Surrogate-model predictions

Formula; Space group; System; Method; Result
GaP; -; Fe dopant on a Ga site paired with a C dopant on a P site; ML-DFT-HSE06; complex binding energy for C_P^- + Fe_Ga^- → (C_P-Fe_Ga)^2- (> 0 is attractive) -0.5 eV
wurtzite AlN; P63mc; In on Al's site next to S on N's site; ML-estimated DFT-HSE06; complex binding energy for neutral defects (> 0 is attractive) 0.2 eV
monoclinic ZnGaInO4; P2/m, #10; Mn dopant on a Ga site paired with an Al dopant on a Ga site, an ordered alloy; estimated DFT-HSE06; complex binding energy for neutral defects (> 0 is attractive) 0.05 eV
GaN; -; native N interstitial paired with an Y dopant on a Ga site; surrogate DFT-HSE06; complex binding energy for neutral defects (> 0 is attractive) 0.32 eV